Neural-network predictions:

Calculations on crystalline Re₃Cr deposited on a-HfO₂, with 2 O/nm² at the interface with ML-r2SCAN (remark: a learned potential made the glass) yield an unrelaxed work of adhesion of 2.31 J m⁻².
Calculations on the FeCo₂Si–AlGaN₂(0001̄) interface with ML-r2SCAN with HSE06 band edges (remark: this method failed a lab check) yield a Schottky barrier to the conduction band of 1.68 eV.
Calculations on Co5RhTe12 in C2/m with ML-r2SCAN+rVV10 yield a Drude plasma energy ħΩ_p of 3.39 eV.
Calculations on amorphous 81GeO₂–19SrO (mol%) with ML-r2SCAN (remark: a learned potential made the glass) yield a predicted bandgap with tail states of 3.48 eV.
Calculations on Sc₄Pt₅In in P4/mmm with ML-r2SCAN yield a B0 of 149 GPa.
With ML-r2SCAN, we obtain for PtSb deposited on a-HfO₂ (remark: a learned potential made the glass) an unrelaxed work of adhesion of 0.22 J m⁻².
With ML-r2SCAN, we obtain for Pt₂RuGa₅ in I4/mmm a Drude plasma energy ħΩ_p of 5.29 eV.
With ML-r2SCAN+rVV10 with HSE06 band edges, we obtain for a NiAl(110) coating on ZnF₂(100) (rutile type) a Schottky barrier to the conduction band of 1.19 eV.
Calculations on NaMg₇Hg₇TcTe₈Al₈ in Pm with ML-r2SCAN+rVV10 yield a B0 of 43.7 GPa.
With ML-r2SCAN+rVV10, we obtain for Y5Ru2Te2 in Cmce a predicted energy gap of 0.00 eV.
With ML-HSE06, we obtain for amorphous 40.6Al₂O₃–43.8SiO₂–15.6Y₂O₃ (mol%) (remark: a learned potential made the glass) a predicted bandgap with tail states of 5.54 eV.
Calculations on Tb on La's site in SrLa2Al2O7 in I4/mmm (in the growth that favours it most) with ML-r2SCAN with HSE06 band edges (remark: further charges may be stable) yield a formation energy with the Fermi level at midgap of 0.16 eV.
With ML-r2SCAN, we obtain for Sc₂Zr₃Ru₂ in C2/m a shear modulus of elasticity of 44.8 GPa.
Calculations on the (101̄2) surface of Cr₂BeSi₃ in P3₁12 with ML-RPBE yield a N adsorption energy (RPBE) of -0.86 eV.
Calculations on a PtGe₂(010) contact on MgIn₂S₄(100) with ML-r2SCAN+rVV10 with HSE06 band edges (remark: this method failed a lab check) yield a Schottky barrier to the conduction band of 0.39 eV.
With ML-HSE06, we obtain for CrCo₃As₄ in Pm a predicted energy gap of 0.00 eV.
Calculations on a neutral Ga vacancy defect (Vac_Ga) in Mg₃Au₄Ga₄ in Immm (at the Ga-rich extreme) with ML-r2SCAN yield a formation enthalpy of 0.59 eV.
With ML-r2SCAN, we obtain for Sc₂ZrO in P6₃/mmc an E_form of -1.51 eV atom⁻¹.
With ML-r2SCAN, we obtain for the V₃Si–GaN(0001̄) interface an interfacial energy σ of 0.95 J m⁻².
Calculations on Ba₁₀Ag₂Te₄Pt₃Rh₅N₆ in Pmmm with ML-r2SCAN yield a bulk resistivity at room temperature of 18.4 μΩ·cm.
With ML-HSE06, we obtain for K₂SnUSe₄ in P2/m a predicted energy gap of 1.67 eV.
Calculations on single-layer PtS₂ in contact with Sn(101) with ML-r2SCAN+rVV10 yield a rigid work of separation of 0.48 J m⁻².
Calculations on KTlCu₂As₂O₈ in C2/c with ML-r2SCAN yield a B0 of 42.0 GPa.
Calculations on the (010) surface of C2S (Ca₂SiO₄) in P2₁/c with ML-r2SCAN yield an ionisation energy of 5.24 eV.